# Neural-network predictions for real and hypothetical materials (not calculations)

[ML-DFT (r2SCAN)] Sr₃CdO₄ [Pm3̄m, cubic], temperature: 300: average lattice thermal conductivity κ_L at 300 K without isotope scattering (Boltzmann transport equation, r2SCAN) = 5.8 W/m-K
[ML-DFT (r2SCAN)] Zn₄SrF₁₀ [P3, trigonal], T/K = 300: κ_lat without phonon-isotope scattering = 1.80 W/m-K
[ML-DFT (r2SCAN)] Sr₃Ga₂P₄ [C2/c, monoclinic]: average lattice thermal conductivity κ_L at 300 K without isotope scattering (Boltzmann transport equation, r2SCAN) = 2.36 W/m-K
[ML-DFT (r2SCAN)] Zn₂TePuO₆ [Fm3̄m, cubic], T/K = 300: κ_lat without phonon-isotope scattering = 2.26 W/m-K
[ML-r2SCAN+U] SrMn₃(AsO₄)₃ [P3̄m1, trigonal], T/K = 300: κ_lat without phonon-isotope scattering = 2.03 W/m-K
[ML-DFT (r2SCAN)] VTePbC₂O₁₀ [P222, orthorhombic], T/K = 300: κ_lat without phonon-isotope scattering = 1.03 W/m-K
[ML-DFT (r2SCAN)] Rb₉Mg₃As₅S₃O₁₇ [C2/c, monoclinic], temperature: 300: average lattice thermal conductivity κ_L at 300 K without isotope scattering (Boltzmann transport equation, r2SCAN) = 0.56 W/m-K
[ML-DFT (r2SCAN)] SrMoSe₃ [C2/m, monoclinic], T/K = 300: κ_lat without phonon-isotope scattering = 1.70 W/m-K
[ML-DFT (r2SCAN)] Na3Cu3Sn3W8S27 [P21/m], at 300 K: κ_lat without phonon-isotope scattering = 1.99 W/m-K
[ML-DFT (r2SCAN)] CsTiMoO4(AsO4) [P1], temperature: 300: average lattice thermal conductivity κ_L at 300 K without isotope scattering (Boltzmann transport equation, r2SCAN) = 0.91 W/m-K
[ML-r2SCAN+rVV10] ordered BeS₀.₇₅Se₀.₂₅ [P4̄3m, cubic], temperature: 300: average lattice thermal conductivity κ_L at 300 K without isotope scattering (Boltzmann transport equation, r2SCAN) = 84 W/m-K
[ML-r2SCAN+rVV10] C₇H₁₄O₆P₂ [C2/c, monoclinic], T/K = 300: κ_lat without phonon-isotope scattering = 1.47 W/m-K
[ML-DFT (r2SCAN)] GdLuTi₂Al₂O₁₀ [R3̄m, rhombohedral], T/K = 300: κ_lat without phonon-isotope scattering = 3.6 W/m-K
[ML-DFT (r2SCAN)] Mg₃TiO₅ [P2₁/m, monoclinic], T/K = 300: κ_lat without phonon-isotope scattering = 7.6 W/m-K
[ML-DFT (r2SCAN)] SnSiSe₃ [Cc, monoclinic], temperature: 300: average lattice thermal conductivity κ_L at 300 K without isotope scattering (Boltzmann transport equation, r2SCAN) = 0.69 W/m-K
[ML-DFT (r2SCAN)] Gd₃SeNS₂ [C2/m, monoclinic], T/K = 300: κ_lat without phonon-isotope scattering = 4.1 W/m-K
[ML-r2SCAN+rVV10] Li2CaSi2Se2S4 [P-1]: average lattice thermal conductivity κ_L at 300 K without isotope scattering (Boltzmann transport equation, r2SCAN) = 1.27 W/m-K
[ML-DFT (r2SCAN)] CsLaSiO₄ [P2₁/c, monoclinic], T/K = 300: κ_lat without phonon-isotope scattering = 1.33 W/m-K
[ML-DFT (r2SCAN)] KBaZn₂(BO₃)₂F [P3̄1c, trigonal], T/K = 300: κ_lat without phonon-isotope scattering = 1.30 W/m-K
[ML-r2SCAN+rVV10] NaPtAsS2 [Cmc21]: average lattice thermal conductivity κ_L at 300 K without isotope scattering (Boltzmann transport equation, r2SCAN) = 2.82 W/m-K
[ML-r2SCAN+U] MnSnVO₆ [P312, trigonal], T/K = 300: κ_lat without phonon-isotope scattering = 8.4 W/m-K
[ML-DFT (r2SCAN)] NdYSc₂O₆ [Pm, monoclinic]: average lattice thermal conductivity κ_L at 300 K without isotope scattering (Boltzmann transport equation, r2SCAN) = 3.4 W/m-K
[ML-DFT (r2SCAN)] Sc8Ga7BTe24 [R3]: average lattice thermal conductivity κ_L at 300 K without isotope scattering (Boltzmann transport equation, r2SCAN) = 1.32 W/m-K
[ML-DFT (r2SCAN)] MnF2 [Fm-3m], at 300 K: κ_lat without phonon-isotope scattering = 5.2 W/m-K
[ML-r2SCAN+U] double perovskite Lu₂NiMnO₆, T/K = 300: κ_lat without phonon-isotope scattering = 6.3 W/m-K
[ML-r2SCAN+rVV10] ZnInSnAs3 [C2221], temperature: 300: average lattice thermal conductivity κ_L at 300 K without isotope scattering (Boltzmann transport equation, r2SCAN) = 15.1 W/m-K
[ML-r2SCAN+rVV10] BaGa₂Al₂Se₇ [Pmn2₁, orthorhombic]: average lattice thermal conductivity κ_L at 300 K without isotope scattering (Boltzmann transport equation, r2SCAN) = 0.81 W/m-K
[ML-DFT (r2SCAN)] Li₃GdI₆ [C2/m, monoclinic], temperature: 300: average lattice thermal conductivity κ_L at 300 K without isotope scattering (Boltzmann transport equation, r2SCAN) = 0.45 W/m-K
[ML-DFT (r2SCAN)] ordered NaZn₁.₇₅Hg₀.₂₅InS₄ [Cm, monoclinic]: average lattice thermal conductivity κ_L at 300 K without isotope scattering (Boltzmann transport equation, r2SCAN) = 1.57 W/m-K
[ML-DFT (r2SCAN)] Rb2Zn2Be2Si3O11 [Imma], at 300 K: κ_lat without phonon-isotope scattering = 2.59 W/m-K
[ML-DFT (r2SCAN)] h-TbInO₃, T/K = 300: κ_lat without phonon-isotope scattering = 12.6 W/m-K
[ML-DFT (r2SCAN)] K₂Cd₃GaSbTe₅ [P3, trigonal], temperature: 300: average lattice thermal conductivity κ_L at 300 K without isotope scattering (Boltzmann transport equation, r2SCAN) = 0.46 W/m-K